Machine-learning estimates for real and hypothetical materials

| formula | symmetry | system | theory | remark | result |
|---|---|---|---|---|---|
| amorphous Sm0.6Ga0.4O1.5 on GaN | - | - | ML-r2SCAN with hybrid band edges | a learned potential made the glass; this method failed a lab check; 4f levels left out | CBO (insulator − the semiconductor) 1.10 eV |
| MnBa₃Sb₂O₉ | P3̄m1, No. 164 | - | ML-r2SCAN+U | without LO-TO splitting | highest optical phonon frequency at Γ 703 cm-1 |
| AgPtRhO4 | Imma | - | ML-r2SCAN | - | K_0 168 GPa |
| a-Sb₅₅Te₂₉Si₁₆ | - | - | ML-r2SCAN+rVV10 | a learned potential made the glass | density (d) 5.52 g/cc |
| Zr3GaNi | Cmcm | (130) surface | ML-RPBE | - | RPBE adsorption energy of H -1.05 eV |
| zirconium tin oxide (Zr₂SnO₆) | Pbcn, No. 60 | - | ML-r2SCAN | - | electronic dielectric permittivity ε_el (r2SCAN meta-GGA) 4.52 |
| V3SiB4 | Pmmm | neutral B vacancy, B-rich | ML-r2SCAN | - | formation energy E_f 0.51 eV |
| a-S₅₅Ge₁₈As₁₆Se₁₁ | - | - | ML-r2SCAN+D3 | a learned potential made the glass | formation energy -0.16 eV per atom |
| intermetallic Li₁₀Co₃Ir₆Rh₂₄ | P3̄m1, No. 164 | - | ML-r2SCAN | - | plasma frequency 4.51 eV |
| BiTlTeSe | R3m, No. 160 | - | ML-r2SCAN+rVV10 | without LO-TO splitting | highest optical phonon frequency at Γ 139 cm-1 |
| amorphous Si54Al26La14B6 oxynitride with 8% N | - | - | ML-r2SCAN | a learned potential made the glass | low-frequency dielectric constant 7.8 |
| Ti₂NNi₃Ge₃ | Pnma, No. 62 | - | ML-r2SCAN | - | modulus of rigidity 75 GPa |
| PtSi(210) (MnP type)–NiAl(110) interface | - | - | ML-r2SCAN+rVV10 | this method failed a lab check | reversible work per unit area to separate the interface into two free surfaces 2.55 J m-2 |
| Ac2Ti4O11 | C2/c | - | ML-r2SCAN | - | ε_∞ 4.75 |
| boron monoselenide (BSe) | Fm3̄m, No. 225 | neutral missing Se atom (v_Se), Se-rich | ML-r2SCAN+rVV10 | - | formation energy E_f 2.62 eV |
| magnesium zinc sulfide (MgZn₄S₅) | P3m1, No. 156 | (112̄0) surface, from the bulk band edges | ML-r2SCAN | - | ionization potential (IP) 6.23 eV |